Estimates only: a machine-learned model predicted what each named method would give, and no value below is a calculation or measurement. Some random noise has been added.

Here the pair binding energy for monolayer MoTe2 containing Mg occupying one Te site and an adsorbed Au atom as nearest neighbours (remark: all defects neutral) is given by estimated HSE06 as 1.9 eV.
Checked the estimated HSE06 neutral binding energy (referenced to the two isolated neutral defects, positive if pairing is favoured) for a single H interstitial and an interstitial Na atom side by side in zinc-blende CdTe and got 0.82 eV.
Method: estimated HSE06; property: pair binding energy (neutral charge states, negative if unbound); structure: a single B interstitial immediately neighbouring the Re-on-C substitution in C; value: 4.8 eV.
Q: What is the estimated HSE06 defect binding energy (pair and separate parts all uncharged, positive means bound) for interstitial Ru directly beside the Co interstitial in InP? A: 2.03 eV.
Estimated HSE06 predicts the pair binding strength (energy by which the neutral pair lies below its separate neutral constituents) for the Cd-on-In substitution paired with substitutional As on the O site at nearest-neighbour distance in bixbyite In2O3 to be about 1.0 eV.
The complex binding energy (sum of the two neutral formation energies minus that of the neutral pair) for one Co atom in an interstitial position adjacent to Zn at an interstitial site in CdTe (F-43m), according to estimated HSE06, is 1.73 eV.
In the case of the nearest-neighbour pair of the Zn adatom and the Cu_Te substitutional defect in monolayer MoTe2, the pair binding energy (energy of the isolated neutral defects minus that of the neutral pair) from estimated HSE06 is 1.7 eV.
In the case of a single Sb atom replacing As as a nearest neighbour of Si on the As sublattice in zinc-blende BAs, the binding energy (energy released when two neutral defects form a neutral pair) from estimated HSE06 is 0.3 eV.
The value we adopt for the estimated HSE06 pair binding energy (energy of the isolated neutral defects minus that of the neutral pair) of substitutional F on the As site next to one Ta atom in an interstitial position in GaAs (F-43m) is 2.10 eV.
Note that the estimated HSE06 defect-defect binding energy for Re on the Ce sublattice paired with Sc on the Ce sublattice at nearest-neighbour distance in CeO2 (remark: all defects neutral) is about 1.0 eV.
In the case of Bi occupying one O site next to Mg at a site normally held by In in bixbyite In2O3, the defect-pair binding energy (all species neutral, positive for attraction) from estimated HSE06 is about 1.6 eV.
If you need the neutral binding energy (referenced to the two isolated neutral defects, positive if pairing is favoured) for a single Bi atom replacing O as a nearest neighbour of an interstitial Mo atom in HfSiO4 (I41/amd), estimated HSE06 gives about 5.0 eV.
